Estimated by a model fitted to DFT

monoclinic ZrHfO4 (#7), vacancy-oxygen pair (v_Hf–O_i), ordered alloy / surrogate HSE06 (remark: shallow levels aren't counted) / transition level (0/2+) above Ev 1.05 eV
monoclinic HfO2, nitrogen-tin pair (NO–SnHf) / ML-HSE06 / pairing energy (positive = bound) for neutral pair from neutral constituents 0.31 eV
zinc-blende ZnS (F-43m), defect pair of a B-on-Zn substitution and a Sn-on-Zn substitution / ML-estimated HSE06 (remark: shallow levels aren't counted) / transition level (-/+) below Ec 0.39 eV
diamond (C), hydrogen-lithium pair (H_i–Li_i) / surrogate HSE06 (remark: shallow levels aren't counted) / double donor level (+/2+) above Ev 0.16 eV
Si-I, bismuth-beryllium pair (Bi_Si–Be_i) / surrogate HSE06 / pairing energy (positive = bound) for Bi_Si[+] + Be_i[0] -> (Bi_Si-Be_i)[+] 0.5 eV
α-quartz SiO2, phosphorus-hydrogen pair (P_Si–H_i) / surrogate HSE06 / pairing energy (positive = bound) for neutral pair from neutral constituents 4.17 eV
zinc-blende GaAs, selenium-cobalt pair (Se_As–Co_i) / ML-HSE06 (remark: shallow levels aren't counted) / transition level (0/2+) above Ev 1.21 eV
monoclinic Al2O3 (#12), interstitial bismuth diffusion, θ-phase, charge state +1 / ML-HSE06 / migration barrier 0.87 eV
zinc-blende GaP, niobium-potassium pair (Nb_Ga–K_i) / ML-estimated HSE06 (remark: shallow levels aren't counted) / donor level (0/+) below Ec 0.51 eV
cubic SiC (#216), gold–vacancy pair moving on the silicon sublattice, 3C, charge state +1 / ML-HSE06 / migration barrier 4.83 eV
wurtzite ZnO, gallium-zirconium pair (GaZn–ZrZn) / ML-estimated HSE06 / pairing energy (positive = bound) for EF at the CBM -0.87 eV
wurtzite GaN (#186), cadmium-chlorine pair (Cd_Ga–Cl_i) / ML-HSE06 (remark: shallow levels aren't counted) / double acceptor level (2-/-) above Ev 3.01 eV